# Neural-network predictions for real and hypothetical materials (not first-principles results)

We ran ML-r2SCAN+rVV10 on monoclinic PtAuTe₃ (P2₁/m, monoclinic) and found that its rms Fermi velocity is 5.18 ×10⁵ m/s.